Values estimated by a neural network for real and hypothetical materials

ML-r2SCAN with HSE06 band edges predicts that LaC2 on diamond(001) (remark: this method failed a lab check) has a Schottky barrier to the conduction band of 4.30 eV. ML-r2SCAN with HSE06 band edges predicts that Ti2AlC on AlGaSb2(001) (remark: this method failed a lab check) has a Schottky barrier to the conduction band of 0.43 eV. ML-r2SCAN with HSE06 band edges predicts that the YH2–ZnO(0001) interface (remark: this method failed a lab check) has a Schottky barrier to the conduction band of -0.39 eV. ML-r2SCAN with HSE06 band edges predicts that the Mo3Ga–4H-SiC(0001) interface (remark: this method failed a lab check) has a Schottky barrier to the conduction band of 1.09 eV. ML-r2SCAN with HSE06 band edges gives the ZrNi3–In2AsP(001) interface (remark: this method failed a lab check) a Schottky barrier to the conduction band of -0.08 eV. ML-r2SCAN with HSE06 band edges gives the Y5Si3–SiGe(001) interface (remark: this method failed a lab check) a Schottky barrier to the conduction band of 0.33 eV. ML-r2SCAN with HSE06 band edges predicts that FeSn on InGaP2(110) (remark: this method failed a lab check) has a Schottky barrier to the conduction band of 0.81 eV. ML-r2SCAN with HSE06 band edges gives the Ti3AlC2–GaN(10-10) interface (remark: this method failed a lab check) a Schottky barrier to the conduction band of 0.75 eV. ML-r2SCAN with HSE06 band edges gives the TiRe–Ge(110) interface (remark: this method failed a lab check) a Schottky barrier to the conduction band of 0.49 eV. ML-r2SCAN with HSE06 band edges gives the Ti3Rh5–GaP(001) interface (remark: this method failed a lab check) a Schottky barrier to the conduction band of 1.12 eV. ML-r2SCAN with HSE06 band edges predicts that the NiAl–Si(111) interface (remark: this method failed a lab check) has a Schottky barrier to the conduction band of 0.51 eV. ML-r2SCAN with HSE06 band edges gives the Pt7Cu–Si(110) interface (remark: this method failed a lab check) a Schottky barrier to the conduction band of 0.64 eV. ML-r2SCAN with HSE06 band edges predicts that the FeNi–GaN(000-1) interface (remark: this method failed a lab check) has a Schottky barrier to the conduction band of 1.09 eV. ML-r2SCAN with HSE06 band edges predicts that the HfIr3–c-BN(110) interface (remark: this method failed a lab check) has a Schottky barrier to the conduction band of 3.07 eV. ML-r2SCAN with HSE06 band edges gives the YIr2–In2AsP(001) interface (remark: this method failed a lab check) a Schottky barrier to the conduction band of -0.23 eV. ML-r2SCAN with HSE06 band edges gives CuS2 on ZnTe(001) (remark: this method failed a lab check) a Schottky barrier to the conduction band of 1.57 eV. ML-r2SCAN with HSE06 band edges gives the Cr3Si–c-BN(001) interface (remark: this method failed a lab check) a Schottky barrier to the conduction band of 3.26 eV. ML-r2SCAN with HSE06 band edges gives the Ta5B6–3C-SiC(001) interface (remark: this method failed a lab check) a Schottky barrier to the conduction band of 0.60 eV. ML-r2SCAN with HSE06 band edges gives the YAs–AlN(000-1) interface (remark: this method failed a lab check) a Schottky barrier to the conduction band of 2.65 eV. ML-r2SCAN with HSE06 band edges predicts that the Cu2As–GaSb(001) interface (remark: this method failed a lab check) has a Schottky barrier to the conduction band of 0.39 eV. ML-r2SCAN with HSE06 band edges predicts that the Ta3B4–ZnTe(001) interface (remark: this method failed a lab check) has a Schottky barrier to the conduction band of 1.37 eV. ML-r2SCAN with HSE06 band edges predicts that the PtSn–3C-SiC(110) interface (remark: this method failed a lab check) has a Schottky barrier to the conduction band of 0.71 eV. ML-r2SCAN with HSE06 band edges predicts that TaMoN on AlGaN2(0001) (remark: this method failed a lab check) has a Schottky barrier to the conduction band of 1.39 eV. ML-r2SCAN with HSE06 band edges predicts that TiC on AlGaN2(10-10) (remark: this method failed a lab check) has a Schottky barrier to the conduction band of 1.48 eV. ML-r2SCAN with HSE06 band edges gives the PdTe–GaN(10-10) interface (remark: this method failed a lab check) a Schottky barrier to the conduction band of 1.40 eV. ML-r2SCAN with HSE06 band edges gives the HfPt3–InAlAs2(001) interface (remark: this method failed a lab check) a Schottky barrier to the conduction band of 0.64 eV. ML-r2SCAN with HSE06 band edges predicts that the VZn3–3C-SiC(110) interface (remark: this method failed a lab check) has a Schottky barrier to the conduction band of 0.54 eV. ML-r2SCAN with HSE06 band edges predicts that the YZn–SiGe(110) interface (remark: this method failed a lab check) has a Schottky barrier to the conduction band of 0.56 eV. ML-r2SCAN with HSE06 band edges predicts that the Pd–c-BN(110) interface (remark: this method failed a lab check) has a Schottky barrier to the conduction band of 3.10 eV. ML-r2SCAN with HSE06 band edges gives the HfGa3–Ga2AsP(001) interface (remark: this method failed a lab check) a Schottky barrier to the conduction band of 1.00 eV. ML-r2SCAN with HSE06 band edges predicts that the ZrVSi–InGaP2(001) interface (remark: this method failed a lab check) has a Schottky barrier to the conduction band of 0.73 eV. ML-r2SCAN with HSE06 band edges gives the YRh2–AlGaN2(000-1) interface (remark: this method failed a lab check) a Schottky barrier to the conduction band of 1.13 eV.